Formula & Method & Remark & Result \\
\hline
Al$_{0.6875}$Ga$_{0.3125}$P–Al$_{0.375}$Ga$_{0.625}$As heterointerface (substrate: InP(001)) & ML-HSE06 + SOC & this method failed a lab check & conduction band offset (Al$_{0.375}$Ga$_{0.625}$As relative to Al$_{0.6875}$Ga$_{0.3125}$P) 0.2 eV \\
Al$_{0.875}$Ga$_{0.125}$P$_{0.8125}$Sb$_{0.1875}$–Al$_{0.0625}$Ga$_{0.9375}$P heterointerface (substrate: AlAs$_{0.4375}$P$_{0.5625}$(001)) & ML-HSE06 + SOC & this method failed a lab check & conduction band offset (Al$_{0.0625}$Ga$_{0.9375}$P relative to Al$_{0.875}$Ga$_{0.125}$P$_{0.8125}$Sb$_{0.1875}$) 0.3 eV \\
Al$_{0.1875}$Ga$_{0.8125}$As–Ge heterointerface (substrate: ZnSe$_{0.8125}$Te$_{0.1875}$(110)) & ML-HSE06 + SOC & this method failed a lab check & conduction band offset (Ge relative to Al$_{0.1875}$Ga$_{0.8125}$As) -0.1 eV \\
In$_{0.25}$Al$_{0.75}$As$_{0.9375}$P$_{0.0625}$–In$_{0.4375}$Al$_{0.4375}$Ga$_{0.125}$As$_{0.3125}$P$_{0.6875}$ heterointerface (substrate: GaAs(001)) & ML-HSE06 + SOC & this method failed a lab check & conduction band offset (In$_{0.4375}$Al$_{0.4375}$Ga$_{0.125}$As$_{0.3125}$P$_{0.6875}$ relative to In$_{0.25}$Al$_{0.75}$As$_{0.9375}$P$_{0.0625}$) 0.1 eV \\
GaAs$_{0.4375}$Sb$_{0.5625}$–Ga$_{0.375}$Al$_{0.625}$As heterointerface (substrate: InP(001)) & ML-HSE06 + SOC & this method failed a lab check & conduction band offset (Ga$_{0.375}$Al$_{0.625}$As relative to GaAs$_{0.4375}$Sb$_{0.5625}$) 0.2 eV \\
GaN–Mg$_{0.125}$Cd$_{0.125}$Zn$_{0.75}$O heterointerface (substrate: GaN(0001)) & ML-HSE06 + SOC & this method failed a lab check & conduction band offset (Mg$_{0.125}$Cd$_{0.125}$Zn$_{0.75}$O relative to GaN) -0.5 eV \\
GaAs0.25Sb0.75/In0.3125Al0.6875As on InP(001) & ML-HSE06 + SOC & this method failed a lab check & conduction band offset (In$_{0.3125}$Al$_{0.6875}$As relative to GaAs$_{0.25}$Sb$_{0.75}$) 0.1 eV \\
In$_{0.5}$Ga$_{0.5}$As$_{0.5}$P$_{0.5}$–Zn$_{0.0625}$Mg$_{0.9375}$S heterointerface (substrate: Si$_{0.25}$Ge$_{0.75}$(001)) & ML-HSE06 + SOC & this method failed a lab check & conduction band offset (Zn$_{0.0625}$Mg$_{0.9375}$S relative to In$_{0.5}$Ga$_{0.5}$As$_{0.5}$P$_{0.5}$) 0.6 eV \\
ZnS–MgS heterointerface (substrate: Cd$_{0.625}$Mg$_{0.375}$S(110)) & ML-HSE06 + SOC & this method failed a lab check & conduction band offset (MgS relative to ZnS) 0.7 eV \\
CdS$_{0.4375}$Se$_{0.5625}$–InAs$_{0.8125}$Sb$_{0.1875}$ heterointerface (substrate: In$_{0.3125}$Ga$_{0.6875}$Sb(001)) & ML-HSE06 + SOC & this method failed a lab check & conduction band offset (InAs$_{0.8125}$Sb$_{0.1875}$ relative to CdS$_{0.4375}$Se$_{0.5625}$) -0.4 eV \\
Si$_{0.1875}$Ge$_{0.8125}$–Si$_{0.125}$Ge$_{0.875}$ heterointerface (substrate: Si$_{0.5625}$Ge$_{0.4375}$(001)) & ML-HSE06 + SOC & this method failed a lab check & conduction band offset (Si$_{0.125}$Ge$_{0.875}$ relative to Si$_{0.1875}$Ge$_{0.8125}$) 0.0 eV \\
In$_{0.8125}$Al$_{0.1875}$As$_{0.625}$P$_{0.375}$–MgS heterointerface (substrate: InP(001)) & ML-HSE06 + SOC & this method failed a lab check & conduction band offset (MgS relative to In$_{0.8125}$Al$_{0.1875}$As$_{0.625}$P$_{0.375}$) 0.9 eV \\
GaAs0.3125Sb0.6875/In0.625Al0.375P on InP(001) & ML-HSE06 + SOC & this method failed a lab check & conduction band offset (In$_{0.625}$Al$_{0.375}$P relative to GaAs$_{0.3125}$Sb$_{0.6875}$) 0.2 eV \\
Al$_{0.75}$Ga$_{0.25}$As$_{0.5625}$P$_{0.4375}$–GaAs heterointerface (substrate: In$_{0.25}$Ga$_{0.75}$As(001)) & ML-HSE06 + SOC & this method failed a lab check & conduction band offset (GaAs relative to Al$_{0.75}$Ga$_{0.25}$As$_{0.5625}$P$_{0.4375}$) -0.1 eV \\
In$_{0.125}$Al$_{0.3125}$Ga$_{0.5625}$N–GaN heterointerface (substrate: Al$_{0.3125}$Ga$_{0.6875}$N(0001)) & ML-HSE06 + SOC & this method failed a lab check & conduction band offset (GaN relative to In$_{0.125}$Al$_{0.3125}$Ga$_{0.5625}$N) 0.0 eV \\
In$_{0.5}$Ga$_{0.5}$Sb–In$_{0.9375}$Ga$_{0.0625}$As$_{0.9375}$Sb$_{0.0625}$ heterointerface (substrate: GaSb(001)) & ML-HSE06 + SOC & this method failed a lab check & conduction band offset (In$_{0.9375}$Ga$_{0.0625}$As$_{0.9375}$Sb$_{0.0625}$ relative to In$_{0.5}$Ga$_{0.5}$Sb) -0.8 eV \\